Machine-learning estimates for known or invented materials (not calculations).

[ML-r2SCAN] Ti-Co-Cu-Al compound TiCoCu4Al2 [P4/mmm]: real part of the relative permittivity at 633 nm = 1
[ML-r2SCAN] ordered TiGe0.5Si0.5 [Amm2]: real part of the relative permittivity at 633 nm = 2
[ML-r2SCAN] MgIr2Al2 [Pmmn]: real part of the relative permittivity at 633 nm = -4
[ML-r2SCAN] Sr-Gd-Ag compound Sr2GdAg6 [P6/mmm]: real part of the relative permittivity at 633 nm = -9
[ML-r2SCAN] Sc-Ga compound Sc6Ga5 [Immm]: real part of the relative permittivity at 633 nm = 1
[ML-r2SCAN] palladium indium telluride Pd14InTe [P4/mmm]: real part of the relative permittivity at 633 nm = -11
[ML-r2SCAN] Zr-Fe-Cu compound ZrFe2Cu [I4/mmm]: real part of the relative permittivity at 633 nm = 1
[ML-r2SCAN] Ag-Ti-Pt compound Ag4TiPt5 [P4/mmm]: real part of the relative permittivity at 633 nm = -8
[ML-r2SCAN] Hf8Zr4As2C4Se7 [R3]: real part of the relative permittivity at 633 nm = 3
[ML-r2SCAN] ScPt8Zn2 [C2/m]: real part of the relative permittivity at 633 nm = -5
[ML-r2SCAN] Sc6Si2SbO3 [C2/m]: real part of the relative permittivity at 633 nm = 4
[ML-r2SCAN] lanthanum platinum antimonide La2Pt5Sb3 [Ibam]: real part of the relative permittivity at 633 nm = 0
[ML-r2SCAN] ordered Mg0.25Zn0.75Ag [Pmm2]: real part of the relative permittivity at 633 nm = -14
[ML-r2SCAN] Hf2AgIn [Amm2]: real part of the relative permittivity at 633 nm = -1
[ML-r2SCAN] K2PuZrTi6S6 [P-6m2]: real part of the relative permittivity at 633 nm = 2
[ML-r2SCAN] Ta-Pd-Mg compound TaPd4Mg5 [P4/mmm]: real part of the relative permittivity at 633 nm = -11
[ML-r2SCAN] rutile OsO2: real part of the relative permittivity at 633 nm = -6
[ML-r2SCAN] Sr-Co-Zn-In compound Sr2Co3Zn4In [P-4m2]: real part of the relative permittivity at 633 nm = -7
[ML-r2SCAN] SrNiAuP [P4/nmm]: real part of the relative permittivity at 633 nm = -4
[ML-r2SCAN] Hf2MgSc8SnAu [R3]: real part of the relative permittivity at 633 nm = -2
[ML-r2SCAN+rVV10] palladium vanadium telluride Pd3VTe4 [R3m]: real part of the relative permittivity at 633 nm = 3
[ML-r2SCAN] barium vanadium aluminum germanide Ba2VAl3Ge4 [P-4m2]: real part of the relative permittivity at 633 nm = 8
[ML-r2SCAN+rVV10] Nd3Te2Se5 [Fm-3m]: real part of the relative permittivity at 633 nm = 0
[ML-r2SCAN] Ca-Pd-Pt-Sn compound Ca2Pd4PtSn3 [P-4m2]: real part of the relative permittivity at 633 nm = -9
[ML-r2SCAN] Pt4Ni [Pm-3m]: real part of the relative permittivity at 633 nm = -21
[ML-r2SCAN] YNi4Sn2 [I4/mcm]: real part of the relative permittivity at 633 nm = 0
[ML-r2SCAN] Mo-Pd-Au compound MoPd4Au [Pmmm]: real part of the relative permittivity at 633 nm = -8
[ML-r2SCAN] La2SiC [P21/m]: real part of the relative permittivity at 633 nm = 6
[ML-r2SCAN] YPd2Sn2 [Immm]: real part of the relative permittivity at 633 nm = -2
[ML-r2SCAN] Y-Al-Ru-Au compound Y2Al13Ru2Au2 [P-31m]: real part of the relative permittivity at 633 nm = 4
[ML-r2SCAN] Ti-Nb-Ga compound TiNb2Ga [Ama2]: real part of the relative permittivity at 633 nm = -2
[ML-r2SCAN] barium copper gallium boride BaCu2GaB [I4mm]: real part of the relative permittivity at 633 nm = -4